# Machine-learning estimates for possibly hypothetical materials (not simulated directly)

At the ML-DFT-HSE06 level, ordered Cs1.5Rb1.5H3SeS2 in C2/c, #15 shows a predicted band gap of 3.83 eV.
At the ML-HSE06 + spin-orbit coupling level, the junction between Ga0.5625In0.4375As and Al0.75Ga0.25As0.5Sb0.5, strained to GaAs (001) (remark: this method failed a lab check) shows a hole barrier from the first layer into the second of -0.16 eV.
At the ML-r²SCAN+rVV10 level, bilayer Ca3Cu2O4I2 (remark: this method failed a lab check) shows a work of separation of 0.284 J/m².
According to ML-DFT-r2SCAN, ZrH2As2O8 in I4_1cd, #110 has a mean electron mass of 0.64 m_e.